Surrogate-model predictions

We ran surrogate r²SCAN+rVV10 on R-3m RbTmO2 (10-11) grown on P-3m1 SrMg2Sb2 (0001) and found that its work of interfacial separation is 0.65 J m-2.
We ran surrogate r²SCAN+rVV10 on Fm-3m Au (110) grown on Pm-3m LaB6 (111) and found that its work of interfacial separation is 1.82 J m-2.
We ran surrogate r²SCAN+rVV10 on P4/mbm Ta3B2(111) on P63mc BeO(10-10) (remark: this method failed a lab check: work of separation) and found that its work of interfacial separation is 2.25 J m-2.
When Fdd2 PdF4 (100) grown on Fm-3m BaO (100) is calculated with surrogate r²SCAN+rVV10, the work of interfacial separation is 1.97 J m-2.
We ran surrogate r²SCAN+rVV10 on I4_1/amd LuPO4 (110) grown on P6_3/mmc AgCoO2 (0001) and found that its work of interfacial separation is 0.67 J m-2.
We ran surrogate r²SCAN+rVV10 on P-3m1 Sb2Te (0001) grown on P6_3/m Si3N4 (10-10) (remark: this method failed a lab check: work of separation) and found that its work of interfacial separation is 1.09 J m-2.
When Pnma LaBO3 (100) grown on F-43m ZnS (110) is calculated with surrogate r²SCAN+rVV10, the work of interfacial separation is 0.57 J m-2.
When Fm-3m PtIn2(111) on Fm-3m BaF2(111) is calculated with surrogate r²SCAN+rVV10 (remark: this method failed a lab check: work of separation), the work of interfacial separation is 0.69 J m-2.
When P3_121 Se (10-10) grown on Fm-3m LiI (100) is calculated with surrogate r²SCAN+rVV10, the work of interfacial separation is 0.23 J m-2.
When I4/mcm Mo5Ge3 (110) grown on P6_3/mmc V2AlC (0001) is calculated with surrogate r²SCAN+rVV10, the work of interfacial separation is 4.83 J m-2.
We ran surrogate r²SCAN+rVV10 on Cmcm CaAg(111) on P63/mmc NiAs(10-10) and found that its work of interfacial separation is 1.92 J m-2.
When Pm-3m HfRu(100) on F-43m ThNiSn(110) is calculated with surrogate r²SCAN+rVV10 (remark: this method failed a lab check: work of separation), the work of interfacial separation is 3.81 J m-2.